Estimates for ideal, clean interfaces

ScAs(100) [Fm$\bar{3}$m]/BaSnO$_3$(100) [Pm$\bar{3}$m] interface by surrogate r²SCAN+rVV10 (remark: this method failed a lab check: work of separation) => ideal work of separation (W$_{sep}$) 1.46 J m⁻²
LiF(100) [Fm$\bar{3}$m]/SrSe(100) [Fm$\bar{3}$m] interface by surrogate r²SCAN+rVV10 => ideal work of separation (W$_{sep}$) 0.33 J m⁻²
P42/mnm MgF2(110) on Pnnm PtO2(110) by surrogate r²SCAN+rVV10 => ideal work of separation (W$_{sep}$) 1.99 J m⁻²
CuAlTe$_2$(001) [I$\bar{4}$2d]/Ba$_2$PdF$_6$(100) [Cmce] interface by surrogate r²SCAN+rVV10 => ideal work of separation (W$_{sep}$) 1.08 J m⁻²
Ta$_2$N(0001) [P$\bar{3}$1m]/Sr$_2$PdO$_3$(001) [Immm] interface by surrogate r²SCAN+rVV10 (remark: this method failed a lab check: work of separation) => ideal work of separation (W$_{sep}$) 2.09 J m⁻²
Nb$_4$O$_5$(100) [P4$_2$/nmc]/AlP(110) [F$\bar{4}$3m] interface by surrogate r²SCAN+rVV10 (remark: this method failed a lab check: work of separation) => ideal work of separation (W$_{sep}$) 2.36 J m⁻²
anatase-type TiO$_2$(101) with an Al$_3$Sc(111) overlayer by surrogate r²SCAN+rVV10 (remark: this method failed a lab check: a work of adhesion's change between two substrates) => separation work 1.32 J m⁻²
NiSi$_2$(110) [Fm$\bar{3}$m]/Si(100) [Fd$\bar{3}$m] interface by surrogate r²SCAN+rVV10 (remark: this method failed a lab check: work of separation) => ideal work of separation (W$_{sep}$) 1.72 J m⁻²
TiC(100) [Fm$\bar{3}$m]/RuO$_2$(101) [P4$_2$/mnm] interface by surrogate r²SCAN+rVV10 => ideal work of separation (W$_{sep}$) 2.05 J m⁻²
ScB$_2$(11$\bar{2}$0) [P6/mmm]/BN(0001) [P6$_3$/mmc] interface by surrogate r²SCAN+rVV10 (remark: this method failed a lab check: work of separation) => ideal work of separation (W$_{sep}$) 0.46 J m⁻²
PtSi(111) with an Y(0001) overlayer by surrogate r²SCAN+rVV10 (remark: this method has passed no lab check, and failed one on pairs that react) => separation work 3.68 J m⁻²
La$_2$BiO$_2$(103) [I4/mmm]/NbRu(111) [P4/mmm] interface by surrogate r²SCAN+rVV10 => ideal work of separation (W$_{sep}$) 2.38 J m⁻²